Estimated by a model fitted to DFT

1. rhombohedral As(0001)/rhombohedral Sr2NBr(0001) interface: ML-r²SCAN+rVV10 (remark: this method failed a lab check: work of separation) work per unit area to separate the interface into two free surfaces 0.23 J/m^2
2. Mg(0001)/FeB-structured ZrSi(210): ML-r²SCAN+rVV10 (remark: this method has passed no lab check, and failed one on pairs that react) reversible work per unit area to separate the interface into two free surfaces 1.82 J/m^2
3. Co(0001)/caesium chloride-structured RuSi(110): ML-r²SCAN+rVV10 (remark: this method has passed no lab check, and failed one on pairs that react) reversible work per unit area to separate the interface into two free surfaces 3.82 J/m^2
4. tetragonal PdHg(101)/cubic PdCu3(110) interface: ML-r²SCAN+rVV10 work per unit area to separate the interface into two free surfaces 2.48 J/m^2
5. cubic K2O(110)/monoclinic As2Te3(201) interface: ML-r²SCAN+rVV10 work per unit area to separate the interface into two free surfaces 0.55 J/m^2
6. tetragonal PdHg(110)/D88 Ti5Si3(10-11) interface: ML-r²SCAN+rVV10 work per unit area to separate the interface into two free surfaces 2.87 J/m^2
7. Fm-3m GeTe(111) on Fd-3m Ge(110): ML-r²SCAN+rVV10 work per unit area to separate the interface into two free surfaces 0.84 J/m^2
8. trigonal Ti3O(10-11)/tetragonal Cu2CdSnS4(103) interface: ML-r²SCAN+rVV10 (remark: this method failed a lab check: work of separation) work per unit area to separate the interface into two free surfaces 3.38 J/m^2